{"formula": "tetragonal Ti2Nb2Ga2GeC", "sg": "I-42m", "xc": "ML-DFT (r2SCAN)", "imaginary part of the dielectric constant due to interband transitions at 3 eV": 17.1}
{"formula": "monoclinic Li2IrH2F8", "sg": "C2/m", "xc": "ML-DFT (r2SCAN)", "ρ [g cm⁻³]": 4.37}